Crystal; Theory; Grain boundary segregation free energy [eV]
Ru(Se) alloy at 450 K; ML-r²SCAN; -1.3
W(O) alloy at 800 K; ML-r²SCAN; -3.1
Au(Ta) alloy at 400 K; ML-r²SCAN; -0.2
Re in Cu at 900 K; ML-r²SCAN; -0.3
Te in Cu at 900 K; ML-r²SCAN; -0.9
Au(Cl) alloy at 500 K; ML-r²SCAN; -0.5
Ba in hcp Co at 650 K; ML-r²SCAN; -2.1
Ti(Ba) alloy at 800 K; ML-r²SCAN; -0.6
Sn in hcp Co at 500 K; ML-r²SCAN; -0.6
Mo(Al) alloy at 400 K; ML-r²SCAN; -0.3
Pd(Re) alloy at 850 K; ML-r²SCAN; -0.2
Ba in Ag at 600 K; ML-r²SCAN; -1.4
Pt(S) alloy at 600 K; ML-r²SCAN; -1.2
Cu(F) alloy at 850 K; ML-r²SCAN; -0.9
Cu(Ga) alloy at 400 K; ML-r²SCAN; -0.2
Co(F) alloy at 400 K; ML-r²SCAN; -1.3
Cu(Hg) alloy at 850 K; ML-r²SCAN; -0.5
Cu(S) alloy at 750 K; ML-r²SCAN; -0.9
Co(B) alloy at 400 K; ML-r²SCAN; -1.5
W(Mg) alloy at 550 K; ML-r²SCAN; -0.8
Co(Sn) alloy at 550 K; ML-r²SCAN; -0.6
Ag(H) alloy at 900 K; ML-r²SCAN; 0.0
Co(H) alloy at 750 K; ML-r²SCAN; -0.2
Rh(Sn) alloy at 900 K; ML-r²SCAN; -0.5
Hf in Ni at 700 K; ML-r²SCAN; -0.9
Ag(Cl) alloy at 450 K; ML-r²SCAN; -0.5
Hg in Ag at 500 K; ML-r²SCAN; -0.1
Cu(Cr) alloy at 650 K; ML-r²SCAN; -0.3
Cu(Ga) alloy at 750 K; ML-r²SCAN; -0.2
P in Ti at 400 K; ML-r²SCAN; -0.7
Rh(Te) alloy at 750 K; ML-r²SCAN; -0.9
W(Pd) alloy at 800 K; ML-r²SCAN; -1.5